A fitted model's guesses for materials that may not exist (not first-principles results):

Q: What does ML-r²SCAN give for HfSnO$_4$ (I$\bar{4}$m2)?
A: The hole mass (in the ab plane) is 2.90 m_e.

Q: What does ML-r²SCAN+U give for YCeO2I2 (P4mm)?
A: The hole mass (in the ab plane) is 26.8 m_e.